Estimated by a model fitted to DFT

ML-predicted HSE06 predicts that the K_i-B_Zr complex in monoclinic ZrO2 in P2_1/c, no. 14 (remark: shallow levels aren't counted) has a transition level above valence band (0/-1) of 4.85 eV.
surrogate HSE06 predicts that the Si_Hf-O_Hf complex in m-HfO2 (remark: shallow levels aren't counted) has a transition level above valence band (-1/-2) of 3.38 eV.
surrogate HSE06 gives the Ga_Al-Fe_Al complex in α-Al2O3 in R-3c, no. 167 (remark: shallow levels aren't counted) a transition level above valence band (0/-1) of 4.24 eV.
ML-predicted HSE06 gives the Fe_i-Ta_Ga complex in alpha-GaN (remark: shallow levels aren't counted) a transition level above valence band (+3/+2) of 1.47 eV.
ML-estimated HSE06 gives the Si_C-Ga_C complex in cubic C in Fd-3m, no. 227 (remark: shallow levels aren't counted) a transition level above valence band (+1/0) of 2.24 eV.
estimated HSE06 gives the Re_Si-C_O complex in α-quartz SiO2 in P3_221, no. 154 (remark: shallow levels aren't counted) a transition level above valence band (+2/+1) of 1.18 eV.
ML-HSE06 predicts that the Li_i-B_Si complex in β-Si3N4 (remark: shallow levels aren't counted) has a transition level above valence band (0/-2) of 5.36 eV.
surrogate HSE06 gives the Cr_i-In_Ga complex in β-Ga2O3 (remark: shallow levels aren't counted) a transition level above valence band (+3/+2) of 1.33 eV.
surrogate HSE06 predicts that B on Si's site next to interstitial Mn in 4H-SiC in P63mc (remark: shallow levels aren't counted) has a transition level above valence band (+2/+1) of 0.57 eV.
ML-predicted HSE06 predicts that the Ni_Al-C_N complex in wurtzite AlN in P6_3mc, no. 186 (remark: shallow levels aren't counted) has a transition level above valence band (-1/-2) of 2.91 eV.
ML-predicted HSE06 predicts that Au on Si's site next to Cl on Si's site in diamond cubic Si in Fd-3m (remark: shallow levels aren't counted) has a transition level above valence band (0/-1) of 1.05 eV.
ML-predicted HSE06 predicts that the Cu_i-V_O complex in wurtzite BeO in P6_3mc, no. 186 (remark: shallow levels aren't counted) has a transition level above valence band (+1/0) of 6.91 eV.
ML-predicted HSE06 gives the Sr_La-Sn_La complex in A-type La2O3 (remark: shallow levels aren't counted) a transition level above valence band (+1/0) of 0.63 eV.
surrogate HSE06 gives the V_Se-C_Se complex in 2H-WSe2 in P6_3/mmc, no. 194 (remark: shallow levels aren't counted) a transition level above valence band (0/-1) of 0.84 eV.
ML-estimated HSE06 predicts that the Be_i-As_Ga complex in zinc-blende GaAs (remark: shallow levels aren't counted) has a transition level above valence band (+2/0) of 0.88 eV.